| Crystal | Space group | Method | Ionization potential (IP) [eV] |
|---|---|---|---|
| Cu4Y4Rb2S9(11-1) | C2/m, no. 12 | ML-DFT (r2SCAN) | 3.9 |